Machine-learning estimates, not calculations

| crystal | theory | remark | W_sep [J/m^2] |
|---|---|---|---|
| B27-TiB(001)/fcc palladium(100) interface | ML-predicted r2SCAN+rVV10 | - | 4.88 |
| Td-WTe2(001)/antiperovskite Na3OCl(110) interface | ML-predicted r2SCAN+rVV10 | this method failed a lab check: work of separation | 0.42 |
| AlB2-type yttrium disilicide (10-11)/4H silicon carbide (11-20) interface | ML-predicted r2SCAN+rVV10 | this method failed a lab check: work of separation | 2.04 |
| P42/nmc HfO2(001) on P2/c InNbO4(010) | ML-predicted r2SCAN+rVV10 | - | 2.04 |
| rock-salt gadolinium antimonide (100)/cubic LaZn(111) interface | ML-predicted r2SCAN+rVV10 | - | 1.86 |
| orthorhombic Cu3Sn(021)/tetragonal silver indium sulfide (110) interface | ML-predicted r2SCAN+rVV10 | this method failed a lab check: work of separation | 1.19 |
| trigonal Ni2In3(10-10)/β′-NbRu(111) interface | ML-predicted r2SCAN+rVV10 | - | 3.63 |
| bcc sodium(111)/hexagonal LaCu2(10-11) interface | ML-predicted r2SCAN+rVV10 | - | 0.9 |
| tetragonal dicobalt boride (211)/β-Ta2N(10-10) interface | ML-predicted r2SCAN+rVV10 | - | 4.23 |
| rhombohedral CaPdF6(01-12)/perovskite SrBiO3(011) interface | ML-predicted r2SCAN+rVV10 | - | 1.29 |
| hexagonal thulium(0001)/cubic erbium antimonide (100) interface | ML-predicted r2SCAN+rVV10 | - | 2.07 |
| monoclinic indium tantalate (010)/tetragonal Ba2OTe(001) interface | ML-predicted r2SCAN+rVV10 | - | 1.24 |